Surrogate-model predictions

alpha-Al2O3 (space group R-3c), extra K atom between lattice sites as a nearest neighbour of the Zn-on-Al substitution by ML-estimated HSE06 (remark: shallow levels aren't counted) => ε(+2/+1) above the valence band maximum 0.26 eV
wurtzite AlN, As on N's site next to Si on Al's site by estimated HSE06 (remark: shallow levels aren't counted) => +3/+2 thermodynamic level (from VBM) 0.07 eV
HfO2 (space group Pca21), Cu_i defect and one Cu atom in an interstitial position side by side by surrogate HSE06 (remark: shallow levels aren't counted) => ε(+4/+3) referenced to the valence band edge 1.83 eV
m-ZrO2, K_Zr-Sr_Zr complex by surrogate HSE06 (remark: shallow levels aren't counted) => +1/-1 level, VBM-referenced 1.04 eV
beta-Ga2O3 (space group C2/m), Sc replacing a Ga atom paired with a C atom at an interstitial site by ML-estimated HSE06 (remark: shallow levels aren't counted) => +2/+1 level relative to the VBM 2.31 eV
zinc-blende InP (space group F-43m), complex of an As_In substitution and O substituting for P by ML-estimated HSE06 (remark: shallow levels aren't counted) => transition level above valence band (+1/0) 1.19 eV
α-quartz SiO2, O interstitial immediately neighbouring N occupying one O site by ML-HSE06 (remark: shallow levels aren't counted) => position of the +1/0 level above the VBM 1.83 eV
4H-SiC (space group P63mc), Al occupying one C site paired with Pt substituting for Si at nearest-neighbour distance by ML-estimated HSE06 (remark: shallow levels aren't counted) => transition level for 0/-1 relative to the VBM 1.62 eV
β-Si3N4, C on the Si sublattice immediately neighbouring substitutional Na on the Si site by ML-HSE06 (remark: shallow levels aren't counted) => ε(0/-1) − E_V 1.32 eV
zinc-blende SiGe (space group F-43m), Al_Si-C_i complex, an ordered alloy by ML-estimated HSE06 (remark: shallow levels aren't counted) => thermodynamic +1/0 level above the valence band 0.03 eV
ZB GaAs, 1NN complex of one Si atom in place of a host As atom with one La atom in place of a host Ga atom by ML-HSE06 (remark: shallow levels aren't counted) => position of the 0/-1 level above the VBM 0.25 eV
HfZrO4 (space group Pc), Sc on Hf's site next to W on Hf's site, an ordered alloy by ML-estimated HSE06 (remark: shallow levels aren't counted) => transition level above valence band (0/-1) 3.66 eV
diamond cubic Si, Ag_Si-Mn_i pair by ML-estimated HSE06 (remark: shallow levels aren't counted) => position of the +2/+1 level above the VBM 0.09 eV
wurtzite GaN (space group P63mc), Fe occupying one Ga site adjacent to substitutional La on the Ga site by surrogate HSE06 (remark: shallow levels aren't counted) => thermodynamic charge transition level (0/-1) from the valence band 2.7 eV
bixbyite In2O3 (space group Ia-3), interstitial Na beside the O vacancy by ML-estimated HSE06 (remark: shallow levels aren't counted) => transition level above valence band (+2/+1) 2.27 eV
bulk 2H-MoS2, Ga on the Mo sublattice directly beside C substituting for S by surrogate HSE06 (remark: shallow levels aren't counted) => transition level above valence band (-1/-2) 0.67 eV